Surrogate-model predictions

| crystal | theory | remark | W$_{sep}$ [J/m2] |
|---|---|---|---|
| Rh(111) on WSi2(110) (molybdenum disilicide structure) | ML-predicted r2SCAN+rVV10 | this method has passed no lab check, and failed one on pairs that react | 4.92 |